Within ML-GGA-PBEsol, Ti2Cr8Ga3C6 [Pmmn] is found to have a phonon-limited resistivity at 300 K of 84 μΩ cm. TaSc7B16 [P6/mmm, No. 191] was studied in ML-GGA-PBEsol, where its phonon-limited resistivity at 300 K equals 8.7 μΩ cm. Within ML-r²SCAN, MgLi4Si [P6/mmm, No. 191] is found to have a phonon-limited resistivity at 300 K of 21.0 μΩ cm. Al2Ti22Sb3C4N [Pmm2, No. 25] was studied in ML-r²SCAN, where its phonon-limited resistivity at 300 K equals 133 μΩ cm. Within ML-GGA-PBEsol, MgPd5P [P4/mmm, No. 123] is found to have a phonon-limited resistivity at 300 K of 9.8 μΩ cm. CuPt3Co [R3m, No. 160] was studied in ML-r²SCAN, where its phonon-limited resistivity at 300 K equals 6.6 μΩ cm. PtRuNi6 [P4/mmm, No. 123] was studied in ML-r²SCAN, where its phonon-limited resistivity at 300 K equals 7.9 μΩ cm. Within ML-r²SCAN, Sc3Y3As2P4 [C2/m, No. 12] is found to have a phonon-limited resistivity at 300 K of 24.6 μΩ cm. In3Ni4Ge [R3, No. 146] was studied in ML-GGA-PBEsol, where its phonon-limited resistivity at 300 K equals 12.9 μΩ cm. Within ML-PBEsol + SOC, Ni3Ga [Pm-3m] is found to have a phonon-limited resistivity at 300 K of 13.1 μΩ cm. CuV8Mn14 [P6/mmm, No. 191] was studied in ML-PBEsol + SOC, where its phonon-limited resistivity at 300 K equals 85 μΩ cm. PtNi2Sb [P42_12, No. 90] was studied in ML-r²SCAN, where its phonon-limited resistivity at 300 K equals 26.7 μΩ cm. Y3La3P5S [C2, No. 5] was studied in ML-r²SCAN, where its phonon-limited resistivity at 300 K equals 22.8 μΩ cm. Au8ZnAl2 [C2/m] was studied in ML-r²SCAN, where its phonon-limited resistivity at 300 K equals 12.7 μΩ cm. Fr3Ti [Fm-3m, No. 225] was studied in ML-PBEsol + SOC, where its phonon-limited resistivity at 300 K equals 69 μΩ cm. Ba3SrGe2 [P21/m] was studied in ML-r²SCAN, where its phonon-limited resistivity at 300 K equals 197 μΩ cm.